Al8In4Pt9Rh3 (Cmc2_1, orthorhombic) | ML-r²SCAN | Poisson's ratio ν 0.34